At the ML-DFT (r2SCAN) level, Fr3KCa4C4O12F4 [P-1, #2] shows a Tr(κ_L)/3 of the isotopically pure material at 300 K (BTE, r2SCAN functional) of 0.85 W/mK.
At the ML-DFT (r2SCAN) level, Al3GaSnS8 [I41/a, #88] shows an elastic shear modulus of 27.7 GPa.
According to ML-r²SCAN+rVV10 with HSE06 band edges, R-3 La4Ti3O12(01-12) on I-4 Cu2ZnSnS4(100) has a valence band offset (La4Ti3O12 relative to Cu2ZnSnS4) of -1.69 eV.
At the ML-r²SCAN+rVV10 level, C18H30N4S2 [P-1, #2] shows a hole effective mass m_h* of 7.7 m_e.